Estimated by a model fitted to DFT

When P63/mmc Ti(0001) on Fm-3m RbI(110) is calculated with surrogate r²SCAN+rVV10 (remark: this method failed a lab check: work of separation), the work of separation is 0.6 J/m2.
When P4132 Ta3Al2C(100) on Ia-3 Sc2O3(100) is calculated with surrogate r²SCAN+rVV10 (remark: this method failed a lab check: work of separation), the work of separation is 2.57 J/m2.
When Fm-3m Ac(110) on Fm-3m NbN(100) is calculated with surrogate r²SCAN+rVV10, the work of separation is 1.5 J/m2.
When fcc Ag (111) grown on cubic Bi$_2$Sn$_2$O$_7$ (110) is calculated with surrogate r²SCAN+rVV10 (remark: this method failed a lab check: work of separation), the work of separation is 0.59 J/m2.